These calculated values have been blurred a little, so none is exact.

As for vacancy-assisted diffusion of substitutional N on O sites in monoclinic HfO2 (hafnium oxide) (P21/c, no. 14, monoclinic, 1- charge state), the (1 0 0) in-plane migration barrier (upper bound) with approximate r²SCAN comes out at about 3.7 eV.
The approximate r²SCAN functional places the activation barrier for 3D migration (upper bound) for interstitial Ti (Ti_i) diffusion in hexagonal BeO (beryllium oxide) (P63mc, no. 186, wurtzite, 2+ charge state, unpaired electrons: 2) at about 1.87 eV.
The predicted activation barrier for 3D migration (upper bound) for interstitial Li (Li_i) diffusion in hexagonal SiC (silicon carbide) (P63mc, no. 186, 4H, 1+ charge state), using approximate r²SCAN, is about 1.82 eV.
With approximate r²SCAN, the activation barrier for 3D migration (upper bound) for O migration by the vacancy mechanism in SiC (P63mc, 4H, on C's site, paired with a vacancy of C, charge +2) is about 5.2 eV.
For a system consisting of interstitial W (W_i) diffusion in trigonal La2O3 (lanthanum oxide) (P-3m1, no. 164, hexagonal, 2+ charge state), the approximate r²SCAN activation barrier for 3D migration (upper bound) is about 3.25 eV.
The entry for vacancy-assisted diffusion of substitutional F on N sites in orthorhombic Si2N2O (disilicon dinitride oxide) (Cmc21, no. 36, orthorhombic, 3+ charge state) (remark: r2SCAN's barrier changed by -0.31 eV from the smaller supercell to the larger, so it may not be converged in the cell's size; The guest and the vacancy have formal charges of one sign, so they may repel, and be kept together only by the definition; At the highest saddle the closed shell isn't the lowest electronic state) records the approximate r²SCAN activation barrier for 3D migration (upper bound) as 6.00 eV.
For Au migration by the interstitial mechanism in TiO2 (P42/mnm, rutile, charge +1), the approximate r²SCAN activation barrier for 3D migration (upper bound) is about 1.04 eV.
Modelling interstitial Cu (Cu_i) diffusion in tetragonal HfSiO4 (hafnium silicate) (I41/amd, no. 141, zircon-type, 2+ charge state, unpaired electrons: 1) with approximate r²SCAN, one finds that the activation barrier for 3D migration (upper bound) is about 2.29 eV.
For interstitial Br (Br_i) diffusion in monoclinic HfO2 (hafnium oxide) (P21/c, no. 14, monoclinic, 1+ charge state), approximate r²SCAN gives the activation barrier for 3D migration (upper bound) as 2.26 eV.
Checked the approximate r²SCAN activation barrier for 3D migration (upper bound) for interstitial Si (Si_i) diffusion in tetragonal GeO2 (germanium dioxide) (P42/mnm, no. 136, rutile, 4+ charge state) and got about 1.6 eV.
The activation barrier for 3D migration (upper bound) for interstitial K (K_i) diffusion in monoclinic HfO2 (hafnium oxide) (P21/c, no. 14, monoclinic, 1+ charge state), according to approximate r²SCAN, is about 2.52 eV.
This section concerns interstitial H (H_i) diffusion in orthorhombic Si2N2O (disilicon dinitride oxide) (Cmc21, no. 36, orthorhombic, 1- charge state), whose (1 0 0) in-plane migration barrier (upper bound) in approximate r²SCAN is 1.0 eV.
Next is interstitial Si (Si_i) diffusion in monoclinic InGaZnO4 (IGZO) (P2/m, no. 10, ordered crystalline, 4+ charge state) (remark: In r2SCAN a form with the displaced host atom further from the guest, or the host further rearranged, lies up to 0.4 eV below the lowest compact form), where approximate r²SCAN puts the (0 0 1) in-plane migration barrier (upper bound) at 2.19 eV.
For interstitial In (In_i) diffusion in AlN (aluminum nitride) (1+ charge state) (remark: r2SCAN's barrier changed by +0.47 eV from the smaller supercell to the larger, so it may not be converged in the cell's size), the activation barrier for 3D migration (upper bound) expected from approximate r²SCAN is 1.7 eV.
When interstitial Co (Co_i) diffusion in rhombohedral Al2O3 (alumina) (R-3c, no. 167, corundum, 3+ charge state) (remark: At the highest saddle the closed shell isn't the lowest electronic state; If the spin changes on the way, to 4 unpaired electrons, the barrier in r2SCAN in the smaller cell could be as low as 4.15 eV; If the spin changes on the way, to 2 unpaired electrons, the barrier in r2SCAN could be as low as 3.87 eV; If the spin changes on the way, to 2 unpaired electrons, the barrier in HSE06 could be as low as 3.60 eV) is treated with approximate r²SCAN, the activation barrier for 3D migration (upper bound) is 5.7 eV.
Property: activation barrier for 3D migration (upper bound); system: Ca migration by the vacancy mechanism in ZnO (P63mc, wurtzite, on Zn's site, paired with a vacancy of Zn, charge -2); approximate r²SCAN value: about 1.52 eV.
